Machine-learning estimates, not calculations

| crystal | method | remark | result |
|---|---|---|---|
| C2/c LuNbO4(22-1) on Fd-3m Si(111) | ML-r2SCAN+rVV10 | - | ideal work of separation (W_sep) 1.9 J/m2 |
| Sn(100) on top of orthorhombic perovskite-structured SrSnO3(001) | ML-r2SCAN+rVV10 | this method failed a lab check: a work of adhesion's change between two substrates | separation work 1.17 J/m2 |
| Cmcm TaB(001) on I-4 BAsO4(100) | ML-r2SCAN+rVV10 | this method failed a lab check: work of separation | ideal work of separation (W_sep) 2.98 J/m2 |
| C2/m Lu2Si2O7(110) on P-3m1 SnS2(0001) | ML-r2SCAN+rVV10 | - | ideal work of separation (W_sep) 0.25 J/m2 |
| P6_3/mmc PdTe(0001) on P-6m2 GaSe(0001) | ML-r2SCAN+rVV10 | this method failed a lab check: work of separation | ideal work of separation (W_sep) 0.31 J/m2 |
| Im-3m Mo(111) on Im-3m Nb(110) | ML-r2SCAN+rVV10 | - | ideal work of separation (W_sep) 4.47 J/m2 |
| P4/nmm HfSiS(001) on R-3m B(01-12) | ML-r2SCAN+rVV10 | this method failed a lab check: work of separation | ideal work of separation (W_sep) 1.85 J/m2 |
| F-43m ZnSe(110) on R-3c AlF3(10-14) | ML-r2SCAN+rVV10 | - | ideal work of separation (W_sep) 0.53 J/m2 |
| Fd-3m YPt2(110) on Pa-3 CoS2(100) | ML-r2SCAN+rVV10 | - | ideal work of separation (W_sep) 2.27 J/m2 |
| Pnma ZrPtGe(001) on F-43m AlAs(111)A | ML-r2SCAN+rVV10 | this method failed a lab check: work of separation | ideal work of separation (W_sep) 2.14 J/m2 |
| P2_1/c Co2Al9(101) on C2/m CoGe(001) | ML-r2SCAN+rVV10 | - | ideal work of separation (W_sep) 3.89 J/m2 |
| I4/mcm Hf2Ge(211) on Cmcm NiB(010) | ML-r2SCAN+rVV10 | - | ideal work of separation (W_sep) 3.39 J/m2 |